compound & symmetry & system & method & remark & result \\
\hline
triclinic Sr3LaHf2V2O12 & No. 1 & - & ML-r²SCAN+U and HSE06 & - & maximum e_33 over all directions 0.82 C/m² \\
LaAg6Mg2 & P4/mmm & - & ML-r2SCAN meta-GGA & - & imaginary dielectric function ε_2 (interband only) at 5 eV 4.51 \\
rhombohedral Mg2PtIrO6 & No. 146 & - & ML-r2SCAN meta-GGA & - & elastic stiffness C33 272 GPa \\
Rb2InVF6 & P-43m & - & ML-r²SCAN+U & - & energy separation to the next conduction band of the same spin 1.69 eV \\
orthorhombic dibismuth trimolybdenum dodecaoxide & No. 32 & - & ML-HSE06 hybrid DFT & - & estimated fundamental gap including spin–orbit effects 3.67 eV \\
tetragonal Cs2CaI2Cl2 & No. 139 & - & ML-r²SCAN+rVV10 & - & DOS effective mass m*_DOS (holes) 5.6 m_0 \\
Sc3Ni4Mo & P4/mmm & - & ML-r2SCAN meta-GGA & - & real part of the dielectric function at 633 nm -1.1 \\
trigonal Y3Ga10AgRu10 & No. 162 & - & ML-r2SCAN meta-GGA & - & volume per atom 15.9 Å³/atom \\
Mn2PtAl & Pnma & - & ML-r2SCAN meta-GGA & - & elastic stiffness C33 211 GPa \\
Zn3Si8 & Pm-3m & - & ML-r2SCAN meta-GGA & - & color coordinate L* 74.3 \\
orthorhombic MgFe2S4 & No. 40 & - & ML-r2SCAN meta-GGA & - & energy gain of the FM state over the most stable alternative spin configuration -430 meV per magnetic atom \\
rhombohedral CsAuCd2 & No. 160 & - & ML-r2SCAN meta-GGA & - & interband ε_2 averaged over 800–2500 nm 18.1 \\
monoclinic Zn3Mo2O9 & No. 11 & K at an interstitial site (K(i)) & ML-r²SCAN, against HSE06's band edges & - & distance of the deepest charge transition level from the closer band edge 1.11 eV \\
HgBe2Se2S & Cmc21 & - & ML-r²SCAN+rVV10 & - & gravimetric heat capacity at constant volume (298 K) 0.308 kJ/(kg K) \\
tetragonal TbHo3O4F4 & No. 129 & - & ML-r2SCAN meta-GGA & - & highest longitudinal-optic (LO) polar mode frequency 640 cm^-1 \\
Rb6B2H2Se4O19 & Pc & - & ML-r2SCAN meta-GGA & - & zero-point vibrational energy (ZPVE) 88 meV atom⁻¹ \\
cubic Fr2NCl7 & No. 225 & - & ML-r²SCAN+rVV10 shifted to the HSE06 gap & - & RI at 589 nm 2.13 \\
monoclinic KHf5Se8 & No. 12 & - & ML-r2SCAN meta-GGA & - & reflectivity (633 nm) 20.3 % \\
monoclinic Ba6NiRu2O12 & No. 12 & - & ML-r²SCAN+U & - & Pugh ratio (K/G) 2.06 \\
triclinic Gd4Ti3O12 & No. 2 & - & ML-HSE06 hybrid DFT & - & double refraction 0.090 \\
Rb2ZrSeS2 & Cmcm & - & ML-r²SCAN+rVV10 & - & energy offset of the second conduction band from the first 0.69 eV \\
triclinic TlC6OF5 & No. 2 & - & ML-r2SCAN meta-GGA & - & electronic band gap at the r2SCAN level without SOC 2.89 eV \\
amorphous Zn77Sc23 oxide & - & - & ML-r²SCAN with HSE06's shift & a learned potential made the glass; this method failed a lab check & refractive index at a wavelength of 633 nm 2.047 \\
orthorhombic Rb5OICl2 & No. 71 & - & ML-r²SCAN+SOC & - & valence-band spin-splitting coefficient α 0.0000 eV Å \\
CaRh2CuSi & P4/nmm & - & ML-r2SCAN meta-GGA & - & average sound velocity 3.02 km s⁻¹ \\
rhombohedral NaTlO2 & No. 166 & - & ML-r2SCAN meta-GGA & - & frequency of the highest longitudinal optical (LO) mode at the Γ point 482 cm^-1 \\
trigonal AgSc7Ga4 & No. 164 & - & ML-r2SCAN meta-GGA & - & reflectivity (650 nm) 52.6 % \\
tetragonal KSnBi & No. 141 & - & ML-r2SCAN meta-GGA & - & cohesive energy 2.40 eV per atom \\
MgS/In0.625Ga0.375As0.9375P0.0625 heterojunction grown on InP(110) & - & - & ML-HSE06+SOC & - & estimated bandgap of the second layer 0.602 eV \\
orthorhombic LaSc2F3 & No. 71 & - & ML-r²SCAN+rVV10 & - & calculated density 4.38 g/cm³ \\
YTa3O9 & C2/m & - & ML-r²SCAN shifted to the HSE06 gap & - & α_direct at λ = 589 nm 0.0 per μm \\
trigonal BaMg7Zn4O12 & No. 156 & - & ML-r2SCAN meta-GGA & - & electronic band gap at the r2SCAN level without SOC 2.62 eV \\